Surrogate-model predictions (not simulated directly).

ML-DFT (r2SCAN) run on La3ONSe2 (C2/m), 300 K finished: κ_lat without phonon-isotope scattering = 2.95 W m⁻¹ K⁻¹
ML-DFT (r2SCAN) run on SrTa6O16 (Cm) finished: κL (avg., isotopically pure, 300 K, r2SCAN-BTE) = 2.51 W m⁻¹ K⁻¹
ML-r2SCAN+rVV10 run on Na2BeSe2 (Ibam) finished: κL (avg., isotopically pure, 300 K, r2SCAN-BTE) = 2.12 W m⁻¹ K⁻¹
ML-DFT (r2SCAN) run on Zr3SnO8 (P2), temperature: 300 finished: κL (avg., isotopically pure, 300 K, r2SCAN-BTE) = 8.7 W m⁻¹ K⁻¹